Machine-learning estimates, not calculations

quartz (silica) (P3221, no. 154), Cu-F pair (Cu_{i}–F_{O}) / ML-predicted DFT-HSE06 (remark: shallow levels aren't counted) / (3+/2+) charge transition level below the CBM: 7.17 eV